Output of a DFT surrogate for possibly hypothetical materials (not calculations).

Pr$_3$Al$_2$NpO$_9$ (No. 164) by ML-r²SCAN+U => average electron effective mass 1.36 m0
HgCd$_2$SeS$_2$ (No. 2) by ML-r²SCAN+rVV10 => average electron effective mass 0.122 m0
Mg$_2$SnSiP$_4$ (No. 82) by ML-r²SCAN, without spin-orbit coupling, over all directions => average electron effective mass 0.53 m0
Rb$_2$Li$_2$MoO$_4$ (No. 12) by ML-DFT-r2SCAN => average electron effective mass 5.4 m0
LiAl$_2$SbTe$_2$ (No. 119) by ML-r²SCAN+rVV10, without spin-orbit coupling, over all directions => average electron effective mass 0.35 m0
HCl phase III by ML-r²SCAN+rVV10 => average electron effective mass 0.52 m0
KSiMoHO6 (C2/m) by ML-DFT-r2SCAN => average electron effective mass 5.9 m0
Tl$_4$Cd$_3$Ge$_3$O$_{12}$ (No. 194) by ML-HSE06 with spin-orbit coupling where it matters, over all directions => average electron effective mass 0.58 m0
Ga4Sb3As (C2) by ML-r²SCAN+rVV10 => average electron effective mass 0.056 m0
Cs$_2$KMg$_2$H$_7$ (No. 139) by ML-DFT-r2SCAN => average electron effective mass 0.57 m0
Li$_6$Zn$_3$Ga$_2$Sn$_3$Sb$_2$Se$_{14}$ (No. 7) by ML-HSE06 + SOC => average electron effective mass 0.51 m0
Ti$_{13}$W$_2$O$_{32}$ (No. 69) by ML-r²SCAN+rVV10 => average electron effective mass 1.22 m0
Cs$_2$Hf$_2$Ni$_2$GeS$_7$ (No. 2) by ML-DFT-r2SCAN => average electron effective mass 1.67 m0
Ac$_2$PCl$_3$ (No. 72) by ML-r²SCAN+rVV10 => average electron effective mass 0.61 m0
YGa$_3$N$_4$ (No. 186) by ML-DFT-r2SCAN => average electron effective mass 0.220 m0
Rb$_2$LiYCl$_6$ (No. 225) by ML-r²SCAN+rVV10 => average electron effective mass 1.86 m0
CeGdH$_2$Br$_4$ (No. 187) by ML-r²SCAN+rVV10 => average electron effective mass 37 m0
Yb(CH3ON)2(HCO2)3 (C2) by ML-DFT-r2SCAN => average electron effective mass 48 m0
monoclinic CuTl3ScLaSe8 (P2_1, #4) by ML-r²SCAN+rVV10 => average electron effective mass 0.36 m0
Cs$_2$AgSeCl (No. 36) by ML-DFT-r2SCAN => average electron effective mass 0.35 m0
Ga$_2$GeSe$_6$ (No. 15) by ML-r²SCAN+rVV10 => average electron effective mass 0.83 m0
CsCo(SeO4)2 (P-1) by ML-r²SCAN+U => average electron effective mass 13.3 m0
Cs36TlBr39 (Pmm2) by ML-r²SCAN+rVV10 => average electron effective mass 3.6 m0
TlY(CO3)2 (C2/c) by ML-DFT-r2SCAN => average electron effective mass 1.49 m0
SrCd$_2$ZnO$_4$ (No. 164) by ML-DFT-r2SCAN => average electron effective mass 0.254 m0
Sr$_2$ScInTe$_2$Se$_3$ (No. 166) by ML-r²SCAN+rVV10, without spin-orbit coupling => average electron effective mass 0.53 m0
K$_2$SnF$_8$ (No. 12) by ML-DFT-r2SCAN => average electron effective mass 9.2 m0
Cs$_2$SrPdF$_6$ (No. 225) by ML-DFT-r2SCAN => average electron effective mass 14.8 m0
V$_6$O$_{11}$F (No. 6) by ML-r²SCAN+U => average electron effective mass 2.24 m0
monoclinic CaCdTi2O6 (C2/c, #15) by ML-DFT-r2SCAN => average electron effective mass 2.13 m0
Th(HPO$_3$)$_2$ (No. 164) by ML-r²SCAN+rVV10 => average electron effective mass 3.8 m0
NaYCoFeO$_6$ (No. 7) by ML-r²SCAN+U => average electron effective mass 0.94 m0